Neither calculated nor measured, every value below is a machine-learned model's estimate of what the named method would find. Some random noise has been added.

Next is the As-Al pair (As_O–Al_i) in hafnium(IV) oxide (Pca21), where surrogate hybrid DFT (HSE06) puts the binding energy (energy cost of separating the pair) for neutral pair from neutral constituents at about 3.6 eV.
With the surrogate hybrid DFT (HSE06) functional, the association energy (neutral pair from neutral constituents, positive means attraction) for the vacancy-Se pair (v_Te–Se_Te) in zinc telluride works out to about 0.2 eV.
The surrogate hybrid DFT (HSE06) number for the binding energy (neutral pair from neutral constituents, > 0 is attractive) of the boron-sodium pair (B_{Ga}–Na_{i}) in monoclinic gallia is 1.8 eV.
Question: For a missing oxygen atom paired with a tungsten-for-tin substitution in rutile SnO2, what is the pairing energy (neutral defects, positive = bound) in surrogate hybrid DFT (HSE06)? Answer: 0.5 eV.
Surrogate hybrid DFT (HSE06) puts the pairwise binding energy for As substituting for Mo paired with an added Zr atom on top of the layer at nearest-neighbour distance in 1L-MoTe2 (remark: all defects neutral) at 3.12 eV.
With surrogate hybrid DFT (HSE06), the E<sub>b</sub> for neutral defects (positive if bound) for Ti on Ge's site next to interstitial Mn in rutile GeO2 (P42/mnm) is about 1.7 eV.
We consider a substitutional hafnium impurity at the gallium site neighboring a substitutional beryllium impurity at the zinc site in ZnGaInO4 (P2/m, an ordered alloy), for which the surrogate hybrid DFT (HSE06) E_bind (neutral pair from neutral constituents, positive if bound) is 0.5 eV.
In the case of the F–Cl complex (F_i–Cl_S) in 2H-MoS2, the pair binding energy for neutral pair from neutral constituents (positive if bound) from surrogate hybrid DFT (HSE06) is 1.7 eV.
If you need the binding energy E_b (neutral pair from neutral constituents, energy released on pairing) for the Co_i–Pd_i pair in monoclinic Ga2O3, surrogate hybrid DFT (HSE06) gives 1.4 eV.
Property: binding energy (positive if they attract) (between neutral defects); system: As on O's site next to Cd on Si's site in ZrSiO4 (I41/amd); surrogate hybrid DFT (HSE06) value: 4.98 eV.
Property: binding energy (positive if they attract) (between neutral defects); system: an Au–vacancy defect pair (Au_i–V_O) in tetragonal O3SrTi; surrogate hybrid DFT (HSE06) value: 4.77 eV.
In the surrogate hybrid DFT (HSE06) description of the Zn–Se complex (Zn_In–Se_O) in bixbyite indium oxide (Ia3̄), the binding energy of the complex (neutral defects, > 0 is attractive) is 1.7 eV.
Result for the (Bi_{Si} + Ge_{Zr}) complex in zirconium(IV) silicate (I41/amd, tetragonal), surrogate hybrid DFT (HSE06) level, association energy for neutral pair from neutral constituents (isolated defects minus complex): 0.59 eV.
Surrogate hybrid DFT (HSE06) puts the pair binding energy (neutral defects, > 0 is attractive) for a missing Te atom neighboring an O interstitial defect in cadmium(II) telluride at 3.5 eV.
The entry for substitutional Sc on the B site complexed with the S interstitial (Sc_{B}–S_{i}) in hexagonal BN records the surrogate hybrid DFT (HSE06) binding energy (positive if they attract) (between neutral defects) as about 1.44 eV.
In the surrogate hybrid DFT (HSE06) description of interstitial Pd next to interstitial Ru in ZrSiO4 (I41/amd), the binding energy E_b (neutral pair from neutral constituents, > 0 is attractive) is about 1.09 eV.
The surrogate hybrid DFT (HSE06) binding energy of the complex (neutral pair from neutral constituents, isolated defects minus complex) for interstitial O next to interstitial Ta in alpha-quartz GeO2 (P3121) is 4.46 eV.
